# Predictions of a model fitted to DFT for known or invented materials (not first-principles results)

Ag2MgSn2 [P4/nmm, #129]
functional: ML-r²SCAN
average imaginary part of the interband relative permittivity (800–2500 nm): 39.2

Ag6BaSn [Pm, #6]
functional: ML-r²SCAN
average imaginary part of the interband relative permittivity (800–2500 nm): 44.4

BeHo5N2S2 [P2/m, #10]
functional: ML-r2SCAN+rVV10
average imaginary part of the interband relative permittivity (800–2500 nm): 17.9

AlLa2Ni3Sn4 [P-4m2, #115]
functional: ML-r²SCAN
average imaginary part of the interband relative permittivity (800–2500 nm): 22.8

RhS4Ti2 [Fd-3m, #227]
functional: ML-r²SCAN
average imaginary part of the interband relative permittivity (800–2500 nm): 24.7

C2Sn [Pa-3, #205]
functional: ML-r²SCAN
average imaginary part of the interband relative permittivity (800–2500 nm): 21.4

La2Eu2ZnGaPt5 [P-3m1]
functional: ML-r²SCAN
average imaginary part of the interband relative permittivity (800–2500 nm): 37.3

Au12HfTh2Zr [C2/m, #12]
functional: ML-r²SCAN
average imaginary part of the interband relative permittivity (800–2500 nm): 38.0

Mg2SrZn5 [Immm, #71]
functional: ML-r²SCAN
average imaginary part of the interband relative permittivity (800–2500 nm): 44.2

AuGe2La2 [Fm-3m, #225]
functional: ML-r²SCAN
average imaginary part of the interband relative permittivity (800–2500 nm): 23.4

Ba2Cd2Ga4Pd2Pt5 [I-4m2]
functional: ML-r²SCAN
average imaginary part of the interband relative permittivity (800–2500 nm): 37.3

MoPdSc [Imma, #74]
functional: ML-r²SCAN
average imaginary part of the interband relative permittivity (800–2500 nm): 42.7

Ca2CuRu [P21/m, #11]
functional: ML-r²SCAN
average imaginary part of the interband relative permittivity (800–2500 nm): 22.4

CLaMo2Sr2 [P4/mmm, #123]
functional: ML-r²SCAN
average imaginary part of the interband relative permittivity (800–2500 nm): 25.4

HfLu3Te4 [Pm-3m, #221]
functional: ML-r²SCAN
average imaginary part of the interband relative permittivity (800–2500 nm): 12.5

Cu3Pd4Sb [Pmma, #51]
functional: ML-r²SCAN
average imaginary part of the interband relative permittivity (800–2500 nm): 42.8

La2Pd3Si [R-3m]
functional: ML-r²SCAN
average imaginary part of the interband relative permittivity (800–2500 nm): 36.3

Sc5Y3 [P4/mmm, #123]
functional: ML-r²SCAN
average imaginary part of the interband relative permittivity (800–2500 nm): 31.3

O4Rh7Sb6 [Im-3m]
functional: ML-r²SCAN
average imaginary part of the interband relative permittivity (800–2500 nm): 21.8

YbPtGa [Pnma]
functional: ML-r²SCAN
average imaginary part of the interband relative permittivity (800–2500 nm): 47.6

Ca2PdRh2 [C2/c, #15]
functional: ML-r²SCAN
average imaginary part of the interband relative permittivity (800–2500 nm): 33.0

FeIr3Pt2 [Cmmm, #65]
functional: ML-r²SCAN
average imaginary part of the interband relative permittivity (800–2500 nm): 90.9

In6LaRh [P4/mmm, #123]
functional: ML-r²SCAN
average imaginary part of the interband relative permittivity (800–2500 nm): 33.8

AlCo2Zr [P4/mmm, #123]
functional: ML-r²SCAN
average imaginary part of the interband relative permittivity (800–2500 nm): 16.6

ZnCr4Co7Ag7 [P3m1]
functional: ML-r²SCAN
average imaginary part of the interband relative permittivity (800–2500 nm): 47.1

Ta3Nb2Pt [P4/mmm]
functional: ML-r²SCAN
average imaginary part of the interband relative permittivity (800–2500 nm): 58.5

PdRh2V [P4/mmm, #123]
functional: ML-r²SCAN
average imaginary part of the interband relative permittivity (800–2500 nm): 69.7

Cu4PdRh [F-43m, #216]
functional: ML-r²SCAN
average imaginary part of the interband relative permittivity (800–2500 nm): 49.0

GeLa3 [P63/mmc, #194]
functional: ML-r²SCAN
average imaginary part of the interband relative permittivity (800–2500 nm): 42.4

Al3La2SnZn4 [P-4m2, #115]
functional: ML-r²SCAN
average imaginary part of the interband relative permittivity (800–2500 nm): 38.2

AlGa2LaPd [I-4m2, #119]
functional: ML-r²SCAN
average imaginary part of the interband relative permittivity (800–2500 nm): 28.6

GaHf2NSc [P4/mmm, #123]
functional: ML-r²SCAN
average imaginary part of the interband relative permittivity (800–2500 nm): 17.5